Machine-learning estimates, not calculations

compound; method; remark; W_sep [J/m²]
Co(111) [Fm-3m]/W(111) [Pm-3n] junction; ML-r²SCAN+rVV10; -; 4.96
ThP(100) [Fm-3m]/AgAlSe2(101) [I-42d] junction; ML-r²SCAN+rVV10; this method failed a lab check: work of separation; 1.01
V3B2(100) [P4/mbm]/V8N(110) [P4_2/mnm] junction; ML-r²SCAN+rVV10; -; 6.18
Cu(111) [Fm-3m]/Ca3VN3(010) [Cmcm] junction; ML-r²SCAN+rVV10; this method failed a lab check: work of separation; 1.28
Y3Ge4(001) [Cmcm]/Ca3WO6(10-1) [P2_1/c] junction; ML-r²SCAN+rVV10; this method failed a lab check: work of separation; 1.51
CsF(100) [Fm-3m]/KI(110) [Fm-3m] junction; ML-r²SCAN+rVV10; -; 0.23
Hf3Si2(110) [P4/mbm]/TlF(100) [Pbcm] junction; ML-r²SCAN+rVV10; this method failed a lab check: work of separation; 1.38
TiN(001)/tugarinovite-structured WO2(100); ML-r²SCAN+rVV10; this method has passed no lab check, and failed one on pairs that react; 1.73
W(100) [Im-3m]/TmAu(110) [Pm-3m] junction; ML-r²SCAN+rVV10; -; 3.46
Y2BiO2(001) [I4/mmm]/ZnO(11-20) [P6_3mc] junction; ML-r²SCAN+rVV10; this method failed a lab check: work of separation; 2.46
Rh(111)/B-terminated aluminium diboride-structured HfB2(0001); ML-r²SCAN+rVV10; this method has passed no lab check, and failed one on pairs that react; 5.39
Nb3B4(001) [Immm]/Ta4N5(100) [I4/m] junction; ML-r²SCAN+rVV10; -; 3.28
PbBr2(100) [Pnma]/LaP(100) [Fm-3m] junction; ML-r²SCAN+rVV10; -; 0.8
K2Pt(111) [Fm-3m]/GaN(10-10) [P6_3mc] junction; ML-r²SCAN+rVV10; -; 0.82
Al(100) [Fm-3m]/ZnSb(100) [Pbca] junction; ML-r²SCAN+rVV10; this method failed a lab check: work of separation; 0.93
Fm-3m NbN(100) on F-43m AlAs(100); ML-r²SCAN+rVV10; this method failed a lab check: work of separation; 1.29